Q: What does ML-DFT-r2SCAN give for the Cu2Mn3O8(100) surface in C2/m?
A: The H2O adsorption energy using the regularized-restored SCAN (r²SCAN) functional is -0.91 eV.

Q: What does an ML model of the study of adsorption in HSE06+D4 (starting from r2SCAN's structures) give for the Nb2GaSi(102) surface in P4/mmm?
A: The chlorine adsorption energy E_ads at the HSE06-D4 level is -2.08 eV.

Q: What does ML-DFT-r2SCAN give for the Zr3C2(01-12) surface in P-3m1?
A: The r²SCAN adsorption energy of F is -3.11 eV.

Task: estimate the ML model of the study of adsorption in HSE06+D4 (starting from r2SCAN's structures) result for the Zn4CrON4(001) surface in I-4.
Answer: oxygen adsorption energy E_ads at the HSE06-D4 level 2.05 eV